Surrogate-model predictions

Formula, Symmetry, Case, Functional, Result
wurtzite gallium(III) nitride, -, complex of a C-on-N substitution and a Te-on-N substitution, estimated HSE06 hybrid DFT, binding energy of the complex (positive if bound) for EF at the CBM 0.63 eV
cubic indium(III) oxide, -, complex of a Cu-on-In substitution and a Ga-on-In substitution, ML-estimated HSE06 hybrid DFT, binding energy of the complex (positive if bound) for neutral defects 0.11 eV
wurtzite aluminum nitride, -, complex of an As-on-Al substitution and a vacancy on the Al sublattice, ML-HSE06 hybrid DFT, binding energy of the complex (positive if bound) for neutral defects 4.59 eV
low quartz (silicon dioxide), -, complex of a Hf-on-Si substitution and a vanadium interstitial, ML-predicted HSE06 hybrid DFT, binding energy of the complex (positive if bound) for EF at the VBM 0.23 eV
diamond-cubic germanium, #227, complex of a substitutional Sn dopant and a substitutional Te dopant, ML-HSE06 hybrid DFT, binding energy of the complex (positive if bound) for neutral defects 0.06 eV
β-Ga2O3, C2/m, Ge on Ga's site next to interstitial N, ML-HSE06 hybrid DFT, binding energy of the complex (positive if bound) for (Ge_Ga-N_i) (q = +2) from Ge_Ga (q = +1) + N_i (q = +1) -0.43 eV
3C-SiC, F-43m, B on C's site next to interstitial Fe, estimated HSE06 hybrid DFT, binding energy of the complex (positive if bound) for (B_C-Fe_i) (q = +1) from B_C (q = 0) + Fe_i (q = +1) 1.79 eV
beta-Si3N4, P63/m, P on Si's site next to Sr on Si's site, surrogate HSE06 hybrid DFT, binding energy of the complex (positive if bound) for neutral defects 4.54 eV